Output of a DFT surrogate for known or invented materials (not calculations).

formula & symmetry & case & method & specific surface energy [J m⁻²] \\
\hline
Ba$_3$Zr$_2$Se$_7$ & I4/mmm, tetragonal & (112) face & ML-r2SCAN & 0.47 \\
Y$_2$Pt$_3$Si & Pmc2$_1$, orthorhombic & (111) face & ML-r2SCAN & 1.41 \\